ML-r²SCAN predicts that tetragonal ZnGa2Ag12Au9 in P4/mmm has an elastic constant (C33) of 135 GPa.